Estimated by a model fitted to DFT

{"formula": "Cu2O", "sg": "Pn-3m", "case": "vanadium migration by the interstitial mechanism, cuprite, charge +2", "xc": "ML-DFT-HSE06", "migration barrier [eV]": 0.83}
{"formula": "ZB InP", "case": "1NN complex of Ga substituting for P with Cd on the In sublattice", "xc": "ML-HSE06", "binding energy of the complex formed via Cd_In(-1) + Ga_P(-1) → Cd_In–Ga_P(-2) [eV]": -0.19}
{"formula": "cubic BN", "case": "O substituting for N paired with an extra, interstitial Cr atom", "xc": "ML-estimated HSE06", "binding energy for O_N(+1) + Cr_i(+1) → O_N–Cr_i(+2) [eV]": -0.83}
{"formula": "cubic BAs", "case": "first-neighbour pair formed by Sn substituting for B and the F-on-As substitution", "xc": "ML-HSE06", "binding energy with the Fermi level at the valence band's top [eV]": 0.43}
{"formula": "wurtzite ZnO", "case": "Ti_Zn-Zn_i complex", "xc": "estimated HSE06", "binding energy (attraction positive) for Ti_Zn(+1) + Zn_i(+2) + e⁻ → Ti_Zn–Zn_i(+2) [eV]": -0.06}
{"formula": "Si", "sg": "Fd-3m", "case": "vacancy-assisted Ti on Si sites (with V_Si) carrying total charge +2, diamond-cubic", "xc": "ML-estimated r2SCAN", "long-range migration barrier [eV]": 1.77}
{"formula": "HfZrO4", "sg": "Pc", "case": "nearest-neighbor pair of fluorine at an oxygen site and carbon substituting for zirconium, an ordered alloy", "xc": "ML-estimated HSE06", "fixed-charge binding energy (q = +2) [eV]": 0.63}
{"formula": "zinc-blende GaSb", "case": "Be at a site normally held by Ga directly beside an extra Cr atom between lattice sites", "xc": "ML-predicted HSE06", "remark": "shallow levels aren't counted", "location of ε(0/-1) above the valence band edge [eV]": 0.75}
{"formula": "HfO2", "sg": "P21/c", "case": "As migration by the interstitial mechanism, monoclinic, charge +5", "xc": "ML-estimated r2SCAN", "long-range migration barrier [eV]": 2.81}
{"formula": "fluorite CaF2", "case": "In on Ca's site next to interstitial Ni", "xc": "ML-estimated HSE06", "neutral-state association energy [eV]": 0.69}
{"formula": "Si2N2O", "sg": "Cmc21", "case": "Cl_N-Si_N complex", "xc": "ML-predicted HSE06", "remark": "shallow levels aren't counted", "ε(+3/+2) − E_V [eV]": 0.37}
{"formula": "bixbyite Y2O3", "case": "Mg substituting for Y next to a vacant Y site", "xc": "ML-predicted HSE06", "remark": "shallow levels aren't counted", "transition level above valence band (-1/-2) [eV]": 1.99}
{"formula": "bixbyite Sc2O3", "case": "1NN complex of one N atom in an interstitial position with the H interstitial", "xc": "ML-estimated HSE06", "remark": "shallow levels aren't counted", "location of ε(+4/+3) above the valence band edge [eV]": 0.37}
{"formula": "θ-Al2O3", "case": "In at an Al site next to La substituting for Al", "xc": "ML-predicted HSE06", "remark": "shallow levels aren't counted", "thermodynamic +2/+1 level above the valence band [eV]": 0.17}
{"formula": "wurtzite AlN", "sg": "P63mc", "case": "interstitial C next to interstitial vanadium (V, which isn't a vacancy)", "xc": "estimated HSE06 hybrid DFT", "remark": "shallow levels aren't counted", "transition level above valence band (+5/+3) [eV]": 0.09}
{"formula": "β-Ga2O3", "case": "nearest-neighbour pair of S substituting for O and one Fe atom in an interstitial position", "xc": "estimated HSE06", "binding energy (positive if they attract) (S_O(0) + Fe_i(+2) → S_O–Fe_i(+2)) [eV]": 0.14}
{"formula": "Ti", "sg": "P63/mmc", "case": "Mn migration by the vacancy mechanism, hcp, on Ti's site, paired with a vacancy of Ti", "xc": "ML-estimated r2SCAN", "energy barrier for diffusion (excluding formation) [eV]": 0.69}
{"formula": "monoclinic ZrO2", "case": "Y in place of one Zr atom paired with a Cu atom at an interstitial site", "xc": "ML-estimated HSE06", "binding energy of the 0 complex [eV]": 0.33}
{"formula": "molybdenite (MoS2)", "sg": "P63/mmc", "case": "Y occupying one Mo site directly beside one P atom in place of a host S atom", "xc": "ML-HSE06", "binding energy (positive if they attract) (P_S(-1) + Y_Mo(-1) + 2 h⁺ → P_S–Y_Mo(0)) [eV]": 0.44}
{"formula": "germanium", "case": "complex of P occupying one Ge site and a single K interstitial at nearest-neighbour separation", "xc": "ML-predicted HSE06", "remark": "shallow levels aren't counted", "+2/0 level below the conduction band minimum [eV]": 0.21}
{"formula": "3C-SiC", "case": "Al at a site normally held by C paired with substitutional O on the C site at nearest-neighbour distance", "xc": "surrogate HSE06", "remark": "shallow levels aren't counted", "+3/+2 level, VBM-referenced [eV]": 0.08}
{"formula": "diamond (C)", "case": "substitutional nitrogen paired with substitutional vanadium", "xc": "surrogate HSE06", "remark": "shallow levels aren't counted", "acceptor ionization energy (0/1−) [eV]": 4.57}
{"formula": "In2O3", "sg": "Ia-3", "case": "interstitial Ru atom in charge state +1, bixbyite", "xc": "estimated r2SCAN", "migration barrier [eV]": 1.6}
{"formula": "bulk 2H-WSe2", "case": "nearest-neighbor pair of substitutional Re on the W sublattice and an Al_W substitution", "xc": "ML-estimated HSE06", "fixed-charge binding energy for Al_W(-2) + Re_W(+1) → Al_W–Re_W(-1) [eV]": 0.87}